README: all listed values are machine-learned estimates of what the stated method would give and should not be cited as calculations or measurements. Some random noise has been added.

The best-site segregation energy for Sb on a host lattice site at the ZrC (rock salt)/Ge(110) interface (remark: an idealized interface), according to surrogate r2SCAN meta-GGA, is about -1.8 eV.
Surrogate r2SCAN meta-GGA work of separation (relaxed, with the impurity staying on whichever surface gives the lower energy) for the Sc(0001)/VB(111) junction incorporating Cl impurities at 5.7e14 cm⁻² (remark: not checked against measurements): about 2.2 J/m^2.
The surrogate r2SCAN meta-GGA prediction for the interfacial dopant segregation energy of NbPt<sub>2</sub> on Si(111) with substitutional Zn on the Si site at the interface (remark: an idealized interface) is about -0.9 eV.
Within the surrogate HSE06 hybrid DFT approximation, the Eb (neutral pair from neutral constituents, positive if bound) for a vacancy of Zn next to Ba on In's site in InGaZnO4 (P2/m, an ordered alloy) takes the value about -0.2 eV.
In this work, the binding energy (positive if they attract) (between neutral defects) for interstitial Au next to interstitial Sc in zinc-blende SiGe (F-43m, an ordered alloy) at the surrogate HSE06 hybrid DFT level is 1.8 eV.
The pair binding energy for neutral pair from neutral constituents (positive if bound) obtained with surrogate HSE06 hybrid DFT for Mg on Si's site next to interstitial Nb in 3C-SiC (F-43m) is 3.6 eV.
Question: For Ni at a substitutional site adjacent to an interstitial N atom in silicon (Si), what is the pair binding energy (positive = bound) for neutral pair from neutral constituents in surrogate HSE06 hybrid DFT? Answer: 1.5 eV.
Result for a substitutional Si atom sitting between the Zr<sub>2</sub>Si film and the Ge(111) surface (remark: an idealized interface), surrogate r2SCAN meta-GGA level, interfacial dopant segregation energy: 0.06 eV.
The short answer is that the surrogate r2SCAN+rVV10 relaxed work of separation for Ti-terminated TiB<sub>2</sub>(0001) coated with Cu(001), with P at an areal density of 11.4 nm^-2 at the boundary (remark: this method has passed no lab check, and failed one on pairs that react) is 2.2 J/m^2.
With surrogate r2SCAN meta-GGA, the interfacial segregation energy (energy at the preferred interface site, taking the semiconductor interior as zero) for an interface between Pd and Si(100) containing interstitial Ag (remark: an idealized interface) is -2.0 eV.
For Ag on Si's site next to interstitial Li in diamond cubic Si (Fd-3m), the binding energy (positive if they attract) (between neutral defects) at the surrogate HSE06 hybrid DFT level of theory is about 1.39 eV.
If surrogate HSE06 hybrid DFT is used for the Nb-As pair (Nb_Si–As_Zr) in zircon (ZrSiO₄), the resulting Eb (neutral defects, positive if bound) is 2.2 eV.
Next is an interstitial Sc atom attached to a single SbV defect in Si, where surrogate HSE06 hybrid DFT puts the interstitial binding energy (relative to the existing neutral cluster and a distant neutral interstitial, positive if bound) at about 3.2 eV.
